Surrogate-model predictions

1. m-hafnium(IV) oxide, complex formed by an In substitutional on Hf and Fe in an interstitial position: surrogate HSE E<sub>b</sub> for (In<sub>Hf</sub>–Fe<sub>i</sub>)<sup>×</sup> from In<sub>Hf</sub>′ + Fe<sub>i</sub><sup>•</sup> (positive if bound) 0.49 eV